MgS/In0.125Ga0.875P0.8125Sb0.1875 on GaAs(110)
functional: ML-HSE06+SOC
remark: this method failed a lab check
hole barrier from the first layer into the second: -2.42 eV

In2S3SeTe in P42/mmc, at 300 K
functional: ML-r2SCAN+rVV10
isotopically pure lattice thermal conductivity: 2.84 W/(m K)

BaCaMgP2 in P3m1
functional: ML-r2SCAN and r2SCAN+rVV10
electronic permittivity: 7.13

O2RaZn in P3121
functional: ML-PBE0
remark: without LO-TO splitting
highest zone-center phonon frequency: 626 cm-1

Sb2Sc4Se in I-42d
functional: ML-r2SCAN
plasma frequency: 1.50 eV

interface between P0.8B0.2O2.3 and GaAs
functional: ML-r2SCAN with hybrid band edges, after melting in r2SCAN
remark: this method failed a lab check
electron barrier: 4.05 eV

CaTiO3(100)/hexagonal GaN(11-20)
functional: ML-r2SCAN+rVV10 with HSE06 band edges
valence offset (film less substrate): -1.90 eV

Ru2SnTa2Te in I-42d
functional: ML-DD-r2SCANH with spin-orbit coupling
predicted band gap: 0.92 eV